Estimated by a model fitted to DFT

surrogate r2SCAN+rVV10 predicts that a Hf3Te2(001)/ZnGeP2(110) junction (remark: this method failed a lab check: work of separation) has a work of separation (WoS) of 0.36 J/m^2. surrogate r2SCAN+rVV10 gives a Cr3C(011)/Nb4AlC3(0001) junction a work of separation (WoS) of 4.95 J/m^2. surrogate r2SCAN+rVV10 gives La(001) on a Zr-terminated SrZrO3(010) substrate (remark: this method failed a lab check: a work of adhesion's change between two substrates) an interfacial cleavage energy of 1.67 J/m^2. surrogate r2SCAN+rVV10 gives a Pd(111)/Hf5Ge3(10-10) junction a work of separation (WoS) of 5.04 J/m^2.